Estimated by a model fitted to DFT

Fd-3m LaRh2(100) on F-43m GaAs(110) by ML-r2SCAN+rVV10 (remark: this method failed a lab check: work of separation) => work of separation 2.1 J/m²
V₂AlC(0001) on top of HfO₂(010) (Pbca) by ML-r2SCAN+rVV10 (remark: this method failed a lab check: work of separation) => work of separation 2.8 J/m²